Approximate values from a learned model for materials that may not exist (not calculations):

Compound & Space group & System & Theory & Result \\
\hline
monoclinic InAl$_2$Te$_3$ & #12 & (20$\bar{1}$) surface plane & ML-RPBE & DFT (RPBE) adsorption energy for O* 1.04 eV \\
Rh11VO18 & P-3 & (0001) surface & an ML model of the study of adsorption in HSE06+D4 (starting from r2SCAN's structures) & energy of adsorption of H$_2$O from the D4-corrected HSE06 hybrid functional -1.34 eV \\
trigonal Sr$_3$HfNb$_2$O$_9$ & #164 & (01$\bar{1}$1) surface plane & an ML model of the study of adsorption in HSE06+D4 (starting from r2SCAN's structures) & energy of adsorption of CO from the D4-corrected HSE06 hybrid functional -1.86 eV \\
hexagonal Bi$_2$Mg$_9$Te$_6$ & #176 & (13$\bar{4}$0) surface plane & an ML model of the study of adsorption in HSE06+D4 (starting from r2SCAN+rVV10's structures) & ΔE$_{ads}$ of O (HSE06-D4) -0.31 eV \\
triclinic Mg$_6$SiN$_8$ & #2 & (212) surface plane & ML-RPBE & DFT (RPBE) adsorption energy for O* 0.27 eV \\
Li4TeS5 & I4/m & (001) surface & an ML model of the study of adsorption in HSE06 (starting from r2SCAN+rVV10's structures) & adsorption energy E$_{ads}$ of S at the HSE06 level 0.59 eV \\
monoclinic Ba$_7$Rh$_6$O$_{19}$ & #12 & (001) surface plane & ML-RPBE & DFT (RPBE) adsorption energy for N* 2.19 eV \\
Fe5Rh4 & I4/mmm & (301) surface & ML-r2SCAN & DFT-r2SCAN OH adsorption energy -0.81 eV \\